compound  space group  case  functional  remark  result
Zr3Pd2RuS3  P222, orthorhombic  -  ML-r2SCAN meta-GGA  -  formation energy -1.17 eV per atom
Na5Ni3Sn2O10  P-1  -  ML-r2SCAN+U  -  mean electron effective mass 4.5 electron masses
glassy Si0.74B0.16La0.1O0.311N1.04  -  -  ML-r2SCAN with HSE06's shift  a learned potential made the glass; this method failed a lab check  predicted Tauc gap 4.49 eV
film of Ca2N on AlGaN2(0001)  -  -  ML-r2SCAN with HSE06 band edges  this method failed a lab check  electron barrier 0.96 eV
(101) FeCuAl4 surface  P4/mmm, tetragonal  -  ML-r2SCAN meta-GGA  -  surface energy 1.64 J/m²
(010) Ca3Pt2Ge3 surface  Cmcm, orthorhombic  -  ML-r2SCAN meta-GGA  -  work function 2.72 eV
Fm-3m Mg2Ge(110) on P63/mmc MoSe2(0001)  -  -  ML-r2SCAN+rVV10 with HSE06 band edges  -  valence offset (film less substrate) 0.98 eV
P-4m2 AlInAs2(001) [zincblende (100)] on top of F-43m BN(110)  -  -  ML-r2SCAN+rVV10 with HSE06 band edges  -  valence offset (film less substrate) 3.16 eV
Pm-3m Ca3SnO(110)/P3121 GeO2(10-11) stack  -  -  ML-r2SCAN+rVV10  this method failed a lab check  work of separation 2.66 J/m²
CsZr2(PO4)3  P4/ncc, tetragonal  -  ML-r2SCAN meta-GGA  without LO-TO splitting  highest zone-center phonon frequency 1222 cm⁻¹
amorphous Si75La19B6 oxynitride with 54% N  -  -  ML-r2SCAN+rVV10  a learned potential made the glass  density 3.63 g/cm³
Ca4TeS3  Pm-3m  (110) surface  ML-r2SCAN meta-GGA  -  ionization potential 4.68 eV
Ba2SrMgSb2O  Immm  -  ML-r2SCAN+rVV10  -  bulk modulus 43.0 GPa
Mg4Pt5In  P4/mmm, tetragonal  -  ML-r2SCAN meta-GGA  -  formation energy -0.83 eV per atom
Pnma BaI2(100) on top of I-42d CuGaS2(110)  -  -  ML-r2SCAN+rVV10 with HSE06 band edges  -  valence offset (film less substrate) -1.22 eV
β-Al1.25In0.5Ga0.25O3/β-Al1.25In0.25Ga0.5O3 on β-Ga2O3(010)  -  -  an ML model of a dielectric-dependent hybrid with spin–orbit coupling  this method failed a lab check  hole barrier from the first layer into the second -0.01 eV